Estimated by a model fitted to DFT

Calculations on Na(110) on top of RuO2(100) with ML-estimated r2SCAN+rVV10 (remark: this method has passed no lab check, and failed one on pairs that react) yield a work of interfacial separation per unit area of 2.02 J m-2.